Values estimated by a neural network (not calculations):

According to an ML model of a dielectric-dependent hybrid+SOC, PbZr0.75Sn0.25O3/SrSnO3 on Sr0.5Pb0.5SnO3(001) (remark: this method failed a lab check) has a barrier height for electrons going from PbZr0.75Sn0.25O3 to SrSnO3 of -0.5 eV.
According to ML-HSE06, the (010) surface of GaIn4Sb5 in Imm2 (from the bulk band edges) has an ionization potential of 4.7 eV.